Pt₂Sn₆Nb₄Ca (P6/mmm, #191) was studied in ML-r²SCAN, where its interband ε2 (0.5 eV) equals 54.
MgHgGe2As4 (I-4) was studied in ML-HSE06, where its estimated least direct gap equals 0.61 eV.
Sb₂Se₂S (Pnma, #62) was studied in ML-r2SCAN+rVV10 shifted to the HSE06 gap, where its refractive index at long wavelengths equals 4.04.
Within ML-r²SCAN, Mg₁₂Ge₄Pd₃₄Pt₁₇ (P2₁/m, #11) is found to have an interband ε2 (3 eV) of 11.1.